# Machine-learning estimates for materials that may not exist (not calculations)

compound & symmetry & theory & modulus of rigidity [GPa] \\
\hline
Cs2Cu3SnF12 & P21/c & ML-r2SCAN+U+rVV10 & 20 \\
hexagonal AgGa3Ge2Y3 & P-62m & ML-r2SCAN & 36 \\
orthorhombic Ca14NiO16Zn & Pmmm & ML-r2SCAN+U & 83 \\
orthorhombic GeOs2Y & Cmcm & ML-r2SCAN & 70 \\
rhombohedral BaHf & R-3 & ML-r2SCAN & 10 \\
hexagonal AsC2Ca3 & P-62m & ML-r2SCAN+rVV10 & 31 \\
monoclinic La2Te5Yb2 & P2_1/m & ML-r2SCAN+rVV10 & 24 \\
trigonal MnO6PtTi & P-31c & ML-r2SCAN+U & 114 \\